ScNi2 on AlGaN2(0001) was studied in ML-r2SCAN with HSE06 band edges (remark: this method failed a lab check), where its Schottky barrier to the conduction band equals 1.31 eV.
Within ML-r2SCAN with HSE06 band edges, the H-terminated diamond (111)/HfRh₃ interface (remark: this method failed a lab check) is found to have a Schottky barrier to the conduction band of 4.44 eV.